Machine-learning estimates, not calculations

Formula, Symmetry, System, Functional, Remark, Result
cubic Y2O3, -, Zr replacing Y complexed with an Y-on-O antisite, ML-estimated DFT-HSE06, shallow levels aren't counted, (-/2-) level relative to the valence band maximum 5.33 eV
α-Al2O3, R-3c, "vacancy of O next to interstitial vanadium (V, which isn't a vacancy)", ML-predicted DFT-HSE06, shallow levels aren't counted, (-/2-) level relative to the valence band maximum 7.65 eV
α-quartz SiO2, P3221, F on O's site next to S on O's site, estimated DFT-HSE06, shallow levels aren't counted, (2+/+) level relative to the valence band maximum 0.49 eV
bixbyite In2O3, -, Sb replacing In complexed with Ga replacing O, ML-estimated DFT-HSE06, shallow levels aren't counted, (5+/2+) level relative to the valence band maximum 1.33 eV
monoclinic ZrO2, P2_1/c, Zr vacancy complexed with Sr replacing Zr, surrogate DFT-HSE06, shallow levels aren't counted, (4-/6-) level relative to the valence band maximum 2.79 eV
monoclinic HfO2, -, Na replacing Hf complexed with C replacing O, ML-DFT-HSE06, shallow levels aren't counted, (+/0) level relative to the valence band maximum 3.35 eV
ordered Hf0.5Zr0.5O2, Pc, "O vacancy complexed with P replacing Zr, an ordered alloy", estimated DFT-HSE06, shallow levels aren't counted, (-/2-) level relative to the valence band maximum 4.81 eV
ZB GaAs, -, O replacing As complexed with K replacing Ga, surrogate DFT-HSE06, shallow levels aren't counted, (+/0) level relative to the valence band maximum 0.15 eV
InGaZnO4, P2/m, "Zn vacancy complexed with Fe replacing In, an ordered alloy", ML-estimated DFT-HSE06, shallow levels aren't counted, (2+/+) level relative to the valence band maximum 0 eV
wurtzite GaN, P63mc, Si on Ga's site next to Sr on Ga's site, ML-predicted DFT-HSE06, shallow levels aren't counted, (+/0) level relative to the valence band maximum 0.39 eV
3C-SiC, F-43m, Be on Si's site next to Ge on Si's site, ML-predicted DFT-HSE06, shallow levels aren't counted, (-/2-) level relative to the valence band maximum 1.29 eV
beta-Ga2O3, C2/m, P replacing O complexed with N replacing O, ML-estimated DFT-HSE06, shallow levels aren't counted, (2+/0) level relative to the valence band maximum 2.36 eV
wurtzite AlN, P6_3mc, interstitial Co complexed with Si replacing Al, surrogate DFT-HSE06, shallow levels aren't counted, (0/-) level relative to the valence band maximum 5.39 eV
cubic diamond (C), -, substitutional Y complexed with substitutional Pd, ML-predicted DFT-HSE06, shallow levels aren't counted, (2+/+) level relative to the valence band maximum 0.08 eV